These calculated values have been blurred a little, so none is exact.

Within the approximate HSE06 approximation, the E(0/+) - E<sub>VBM</sub> for the Be<sub>B</sub>–Be<sub>B</sub> center in hexagonal boron nitride takes the value about -0.14 eV.
As for Sn on C's site next to interstitial C in C (Fd-3m) (remark: Sn_C–C_i(+1) may not be converged; Sn_C–C_i(0) may not be converged), the E(0/+) - E<sub>VBM</sub> with approximate HSE06 comes out at 0.94 eV.
Approximate r2SCAN (VASP, relaxed) puts the shift in the Schottky barrier for electrons for sample 23 of the contact of amorphous Ti<sub>0.50</sub>Si<sub>0.50</sub> on silicon with Si replaced by S at plane 2, site 1 (4 Si neighbours) at -0.37 eV.
The table lists the approximate HSE06 binding energy of the complex (positive = bound) for p-type limit, E<sub>F</sub> = E<sub>v</sub> for the H<sub>i</sub>–Vac<sub>Al</sub> center in alpha-aluminium oxide (R-3c, No. 167) (remark: the host may rearrange around v_Al–H_i(+2); v_Al(+3) can rearrange into a lower defect; the host may rearrange around v_Al(+3); v_Al can rearrange into a lower defect) as about 1.38 eV.
The table lists the approximate r2SCAN E(−/0) - E<sub>VBM</sub> for the H<sub>i</sub>–Au<sub>Si</sub> center in diamond cubic elemental silicon as about 0.66 eV.
The approximate r2SCAN result for the E(d = 4.77 Å) − E(nearest pair) for q = 0 (lowest found) of F on O's site next to Y on Hf's site in monoclinic HfO2 (P21/c) is 0.47 eV.
